Compound & Symmetry & Case & Functional & Remark & Result \\
\hline
Zn15Cr & P-6m2, hexagonal & - & ML-r²SCAN & - & plasma energy 5.59 eV \\
AgGaO2 & R-3m & S on O's site & ML-HSE06 & further charges may be stable & (+/0) defect level above the top of the valence band 0.10 eV \\
Ga2PdLaK & I-4m2, tetragonal & - & ML-r²SCAN & - & ΔE_f -0.47 eV per atom \\
C5H5N2LiO4 & P-1, triclinic & - & ML-r²SCAN and r²SCAN+rVV10 & - & static k value 4.53 \\
hexagonal Nb3Se4(10-10)/GeO2(001) [I-42d] & - & - & ML-r²SCAN+rVV10 & this method failed a lab check & work of separation per unit area 1.59 J m-2 \\
VGdLiO2 & C2/c, monoclinic & - & ML-r²SCAN & - & ΔE_f -2.31 eV per atom \\
HfRh/a-ZrO2, interfacial oxygen 2 nm⁻² & - & - & ML-r²SCAN & a learned potential made the glass; this method failed a lab check & effective workfunction Φ_eff 3.74 eV \\
mullite-type Ga4Bi2O9 & - & N_O center & ML-HSE06 & further charges may be stable & (0/−) defect level above the top of the valence band 1.44 eV \\
Zr3Mg2O8 & P63mc, hexagonal & single Zr ↔ Mg site swap, charge: 0 & ML-r²SCAN & - & antisite pair formation energy (nearby sites) 0.79 eV \\
monoclinic SrBi2O4(100)/tetragonal Ca2ZnN2(001), fit 2 & - & - & ML-r²SCAN+rVV10 & this method failed a lab check & work of separation per unit area 0.45 J m-2 \\
fcc Cu(100)/BGaAs2(100) [P-4m2] [zincblende (110)] & - & - & ML-r²SCAN+rVV10 & this method failed a lab check & work of separation per unit area 1.97 J m-2 \\
Mn2NbS6 & R-3 & (21-34) surface & ML-BEEF-vdW, on RPBE's structures & - & adsorption energy ΔE_H calculated with the BEEF-vdW functional -0.12 eV \\
As2Be & Cm, monoclinic & - & ML-r²SCAN+rVV10 & - & ΔE_f -0.19 eV per atom \\
(HfO2)0.451(SrO)0.379(MgO)0.144(Al2O3)0.026 glass & - & - & ML-r²SCAN & a learned potential made the glass & dielectric constant κ (static) 14.6 \\
NPd2Ge & Fm-3m, cubic & (331) slab & ML-r²SCAN & - & workfunction 4.80 eV \\
Sr(111)/GaN(10−10) interface & - & - & ML-r²SCAN+rVV10 with HSE06 band edges & - & n-type SBH 1.08 eV \\
Co5Pt5Ba2 & Pmmm, orthorhombic & - & ML-r²SCAN & - & estimated band gap E_g 0.00 eV \\
MgZrN2 & R-3m & Nb on Zr's site & ML-DD-RSH-CAM & further charges may be stable & (+/0) defect level above the top of the valence band 2.09 eV \\
TlCu3Ti2S5 & Cmcm & (150) surface & ML-r²SCAN & - & VBM depth below vacuum 4.75 eV \\
NaRbGeF6 & P312, trigonal & - & ML-r²SCAN+rVV10 & - & K_0 29.7 GPa \\
Ti2AuNb & Cmcm & - & ML-r²SCAN & - & ΔE_f -0.26 eV per atom \\
cubic Y2O3(110)/tetragonal SnO(001) & - & - & ML-r²SCAN+rVV10 & this method failed a lab check & work of separation per unit area 0.36 J m-2 \\
(La2O3)0.681(HfO2)0.319 glass & - & - & ML-r²SCAN & a learned potential made the glass & dielectric constant κ (static) 25.6 \\
interface of In0.125Al0.1875Ga0.6875As with Ge1−xSnx (x = 0.0625) (substrate: GaAs(001)) & - & - & ML-HSE06 with spin–orbit coupling & this method failed a lab check & barrier height for holes going from In0.125Al0.1875Ga0.6875As to Ge0.9375Sn0.0625 -0.77 eV \\
Bi2Y3Sb & P-3m1, trigonal & - & ML-r²SCAN+rVV10 & - & estimated band gap E_g 0.00 eV \\
Al3Bi2Pb2Se2 & P-3m1, trigonal & - & ML-HSE06+D3 & - & estimated band gap E_g 0.00 eV \\
Ga6Rh5 & Cmcm, orthorhombic & - & ML-r²SCAN, from the Fermi surface & - & direction-averaged plasma frequency 3.96 eV \\
amorphous Si90Al10 oxynitride with 42% N & - & - & ML-r²SCAN+rVV10 & a learned potential made the glass & Young's modulus (Y) 150 GPa \\
interface of InxGa1−xAs (x = 0.3125) with Hg0.25Zn0.1875Mg0.5625S (substrate: GaAs(110)) & - & - & ML-HSE06 with spin–orbit coupling & this method failed a lab check & barrier height for electrons going from In0.3125Ga0.6875As to Hg0.25Zn0.1875Mg0.5625S 0.03 eV \\
Ta9Si8Ge10 & I4mm, tetragonal & - & ML-r²SCAN & - & estimated band gap E_g 0.00 eV \\
LiSi3N4 & Cmc21 & (311) surface, from the bulk band edges & ML-HSE06 & - & VBM depth below vacuum 6.38 eV \\
amorphous Al48Y38Si14 oxide & - & - & ML-r²SCAN+rVV10 & a learned potential made the glass & formation energy -3.45 eV per atom \\